Neural-network predictions (not calculations):

## MgSe0.625S0.375/In0.1875Ga0.8125As0.5Sb0.5 heterostructure grown on AlSb(110)
ML-HSE06 with spin–orbit coupling results
remark: this method failed a lab check
Ec(In0.1875Ga0.8125As0.5Sb0.5) - Ec(MgS0.375Se0.625): -0.75 eV

## In0.3125Al0.6875As0.6875Sb0.3125/AlAs0.6875Sb0.3125 on InP(001)
ML-HSE06 with spin–orbit coupling results
remark: this method failed a lab check
Ec(AlAs0.6875Sb0.3125) - Ec(In0.3125Al0.6875As0.6875Sb0.3125): -0.11 eV

## AlAs0.8125Sb0.1875/In0.5625Al0.4375As on InAs(001)
ML-HSE06 with spin–orbit coupling results
remark: this method failed a lab check
Ec(In0.5625Al0.4375As) - Ec(AlAs0.8125Sb0.1875): -0.29 eV

## Ga0.5625In0.4375As/Ga0.0625In0.9375As heterostructure grown on GaSb(001)
ML-HSE06 with spin–orbit coupling results
remark: this method failed a lab check
Ec(In0.9375Ga0.0625As) - Ec(In0.4375Ga0.5625As): -0.08 eV

## InAs/In0.8125Al0.1875As on GaSb(001)
ML-HSE06 with spin–orbit coupling results
remark: this method failed a lab check
Ec(In0.8125Al0.1875As) - Ec(InAs): 0.25 eV

## Zn0.875Cd0.125O/Al0.875In0.125N heterostructure grown on Mg0.125Zn0.875O(0001)
ML-HSE06 with spin–orbit coupling results
remark: this method failed a lab check
Ec(In0.125Al0.875N) - Ec(Cd0.125Zn0.875O): 1.32 eV

## In0.1875Al0.25Ga0.5625As/AlP0.5As0.5 heterostructure grown on AlAs0.25P0.75(001)
ML-HSE06 with spin–orbit coupling results
remark: this method failed a lab check
Ec(AlAs0.5P0.5) - Ec(In0.1875Al0.25Ga0.5625As): -0.33 eV

## GaAs/AlAs0.875P0.125 on InP(001)
ML-HSE06 with spin–orbit coupling results
remark: this method failed a lab check
Ec(AlAs0.875P0.125) - Ec(GaAs): 0.30 eV

## In0.6875Al0.25Ga0.0625As/In0.5625Al0.4375As0.3125Sb0.6875 heterostructure grown on GaSb(001)
ML-HSE06 with spin–orbit coupling results
remark: this method failed a lab check
Ec(In0.5625Al0.4375As0.3125Sb0.6875) - Ec(In0.6875Al0.25Ga0.0625As): 0.63 eV

## In0.875Al0.125As0.1875P0.8125/Al0.5625Ga0.4375As on GaP0.875Sb0.125(110)
ML-HSE06 with spin–orbit coupling results
remark: this method failed a lab check
Ec(Al0.5625Ga0.4375As) - Ec(In0.875Al0.125As0.1875P0.8125): 0.33 eV

## In0.8125Ga0.1875As/AlP0.25Sb0.75 on AlSb(001)
ML-HSE06 with spin–orbit coupling results
remark: this method failed a lab check
Ec(AlP0.25Sb0.75) - Ec(In0.8125Ga0.1875As): 1.06 eV

## Ga0.6875Al0.3125P/Ga0.3125Al0.6875P heterostructure grown on InP(001)
ML-HSE06 with spin–orbit coupling results
remark: this method failed a lab check
Ec(Al0.6875Ga0.3125P) - Ec(Al0.3125Ga0.6875P): -0.04 eV